Estimates from a network trained on simulations for known or invented materials (not simulated directly):

We ran ML-r²SCAN+rVV10 with HSE06 band edges on α-Pa (110) deposited on tetragonal PrOI (001) (remark: this method failed a lab check; 4f levels left out) and found that its Schottky barrier height for electrons is 0.69 eV. We ran ML-r²SCAN+rVV10 with HSE06 band edges on fcc Rh (110) deposited on cubic GaSb (110), coincidence cell 2 (remark: this method failed a lab check) and found that its Schottky barrier height for electrons is 0.49 eV.